Read every value below as a machine-learned estimate of what the stated method would give, not as a calculation or measurement. Some random noise has been added.

Here the pair binding energy (energy of the isolated neutral defects minus that of the neutral pair) for a complex of an adsorbed Li atom and the Sn_Te substitutional defect at nearest-neighbour separation in monolayer MoTe2 is given by surrogate HSE06 as 2.0 eV.
Method: surrogate HSE06; property: binding energy (energy released when two neutral defects form a neutral pair); structure: one Fe atom in an interstitial position directly beside an interstitial O atom in GeO2 (P3121); value: 3.6 eV.
At the surrogate r2SCAN+rVV10 level, the relaxed work of adhesion for a film of Cu3Au(111) on rutile-type IrO2(101) with F at an areal density of 9.2 nm^-2 at the interface (remark: this method has passed no lab check, and failed one on pairs that react) is 2.1 J/m2.
Based on surrogate r2SCAN, the bulk-to-interface transfer energy (dopant energy at the best interface site minus that in the semiconductor) for the Au_i defect at the Re/Si(001) interface (remark: an idealized interface) is estimated at -3.6 eV.
Based on surrogate HSE06, the complex binding energy (sum of the two neutral formation energies minus that of the neutral pair) for a pair of adjacent defects in WS2 (P63/mmc) comprising one Ag atom in place of a host W atom and a vacant S site is estimated at about 1.6 eV.
The table lists the surrogate HSE06 neutral-state binding energy for the first-neighbour pair formed by H on the Ge sublattice and Mn at a site normally held by Ge in germanium as about 1.32 eV.
When Pb(001) on calcium hexaboride-type LaB6(111) with an amount of Mn equivalent to 1.58 ML trapped beneath the film (remark: this method has passed no lab check, and failed one on pairs that react) is treated with surrogate r2SCAN+rVV10, the work of separation (relaxed separated slabs minus the joined interface, per unit area, with the impurity on its preferred side) is 2.38 J/m².
When one N atom in an interstitial position located at the Si(111)/Yb boundary (remark: an idealized interface) is treated with surrogate r2SCAN, the segregation energy (minimum dopant energy over interface sites minus its energy within the semiconductor) is -2.4 eV.
With exchange and correlation described by surrogate HSE06, the neutral complex binding energy for interstitial Au immediately neighbouring an extra Ti atom between lattice sites in bulk 2H-WSe2 is 0.8 eV.
